AgTi on amorphous HfO2 with 2 O/nm² between them
functional: ML-DFT-r2SCAN
remark: a learned potential made the glass
unrelaxed interfacial separation energy per unit area: 3.06 J/m²

largely disordered CuNb/a-Al₂O₃ gate stack
functional: ML-DFT-r2SCAN
remark: a learned potential made the glass
unrelaxed interfacial separation energy per unit area: 2.72 J/m²

crystalline Ti₃YN₄/a-Al₂O₃ gate stack, interfacial oxygen 4.5 nm⁻²
functional: ML-DFT-r2SCAN
remark: a learned potential made the glass
unrelaxed interfacial separation energy per unit area: 4.06 J/m²

Pd₃Nb/a-Al₂O₃ gate stack
functional: ML-DFT-r2SCAN
remark: a learned potential made the glass
unrelaxed interfacial separation energy per unit area: 1.31 J/m²

crystalline TaZrC₂/a-Al₂O₃ gate stack, interfacial oxygen 4.5 nm⁻²
functional: ML-DFT-r2SCAN
remark: a learned potential made the glass
unrelaxed interfacial separation energy per unit area: 2.50 J/m²

CrMg/a-SiO₂ gate stack
functional: ML-DFT-r2SCAN
remark: a learned potential made the glass
unrelaxed interfacial separation energy per unit area: 1.19 J/m²

crystalline Ti₃HfN₄/a-ZrO₂ gate stack, interfacial oxygen 4.5 nm⁻²
functional: ML-DFT-r2SCAN
remark: a learned potential made the glass
unrelaxed interfacial separation energy per unit area: 4.98 J/m²

crystalline HfNbN2 on amorphous HfO2 with 4.5 O/nm² between them
functional: ML-DFT-r2SCAN
remark: a learned potential made the glass
unrelaxed interfacial separation energy per unit area: 5.12 J/m²

Os3Au on amorphous SiO2
functional: ML-DFT-r2SCAN
remark: a learned potential made the glass
unrelaxed interfacial separation energy per unit area: 0.29 J/m²

crystalline Au3Cu on amorphous HfO2 with 4.5 O/nm² between them
functional: ML-DFT-r2SCAN
remark: a learned potential made the glass
unrelaxed interfacial separation energy per unit area: 2.52 J/m²

crystalline Nb3ScN4 on amorphous HfO2 with 7 O/nm² between them
functional: ML-DFT-r2SCAN
remark: a learned potential made the glass
unrelaxed interfacial separation energy per unit area: 4.45 J/m²

crystalline W3YC4 on amorphous ZrO2 with 7 O/nm² between them
functional: ML-DFT-r2SCAN
remark: a learned potential made the glass
unrelaxed interfacial separation energy per unit area: 3.12 J/m²

crystalline Ta₃MoC₄/a-ZrO₂ gate stack, interfacial oxygen 4.5 nm⁻²
functional: ML-DFT-r2SCAN
remark: a learned potential made the glass
unrelaxed interfacial separation energy per unit area: 3.52 J/m²

Mo₃Fe/a-ZrO₂ gate stack
functional: ML-DFT-r2SCAN
remark: a learned potential made the glass
unrelaxed interfacial separation energy per unit area: 2.96 J/m²

AgRe/a-Al₂O₃ gate stack
functional: ML-DFT-r2SCAN
remark: a learned potential made the glass
unrelaxed interfacial separation energy per unit area: 0.61 J/m²

AuTi on amorphous HfO2
functional: ML-DFT-r2SCAN
remark: a learned potential made the glass
unrelaxed interfacial separation energy per unit area: 2.90 J/m²

crystalline Ca₃Mn/a-ZrO₂ gate stack
functional: ML-DFT-r2SCAN
remark: a learned potential made the glass
unrelaxed interfacial separation energy per unit area: 3.64 J/m²

crystalline Ta₃YC₄/a-Al₂O₃ gate stack
functional: ML-DFT-r2SCAN
remark: a learned potential made the glass
unrelaxed interfacial separation energy per unit area: 1.69 J/m²

Os₃Ti/a-SiO₂ gate stack
functional: ML-DFT-r2SCAN
remark: a learned potential made the glass
unrelaxed interfacial separation energy per unit area: 1.71 J/m²

crystalline Si on amorphous Al2O3
functional: ML-DFT-r2SCAN
remark: a learned potential made the glass
unrelaxed interfacial separation energy per unit area: 1.94 J/m²

Ta₃Sr/a-Al₂O₃ gate stack, interfacial oxygen 4.5 nm⁻²
functional: ML-DFT-r2SCAN
remark: a learned potential made the glass
unrelaxed interfacial separation energy per unit area: 2.18 J/m²

AuLu/a-ZrO₂ gate stack
functional: ML-DFT-r2SCAN
remark: a learned potential made the glass
unrelaxed interfacial separation energy per unit area: 3.43 J/m²

Co₃Ta/a-HfO₂ gate stack
functional: ML-DFT-r2SCAN
remark: a learned potential made the glass
unrelaxed interfacial separation energy per unit area: 2.73 J/m²

Pb₃Pt/a-ZrO₂ gate stack
functional: ML-DFT-r2SCAN
remark: a learned potential made the glass
unrelaxed interfacial separation energy per unit area: 0.23 J/m²

W₃Mn/a-Al₂O₃ gate stack
functional: ML-DFT-r2SCAN
remark: a learned potential made the glass
unrelaxed interfacial separation energy per unit area: 2.48 J/m²

largely disordered thallium/a-HfO₂ gate stack
functional: ML-DFT-r2SCAN
remark: a learned potential made the glass
unrelaxed interfacial separation energy per unit area: 0.32 J/m²

Ag₃Ti/a-HfO₂ gate stack
functional: ML-DFT-r2SCAN
remark: a learned potential made the glass
unrelaxed interfacial separation energy per unit area: 1.75 J/m²

Hf₃Rh/a-ZrO₂ gate stack
functional: ML-DFT-r2SCAN
remark: a learned potential made the glass
unrelaxed interfacial separation energy per unit area: 4.22 J/m²

crystalline Ta3HfN4 on amorphous HfO2 with 2 O/nm² between them
functional: ML-DFT-r2SCAN
remark: a learned potential made the glass
unrelaxed interfacial separation energy per unit area: 2.30 J/m²

Ru₃Mn/a-SiO₂ gate stack
functional: ML-DFT-r2SCAN
remark: a learned potential made the glass
unrelaxed interfacial separation energy per unit area: 0.94 J/m²

V₃Mo/a-ZrO₂ gate stack
functional: ML-DFT-r2SCAN
remark: a learned potential made the glass
unrelaxed interfacial separation energy per unit area: 3.62 J/m²

Mn₃Rh/a-ZrO₂ gate stack
functional: ML-DFT-r2SCAN
remark: a learned potential made the glass
unrelaxed interfacial separation energy per unit area: 2.39 J/m²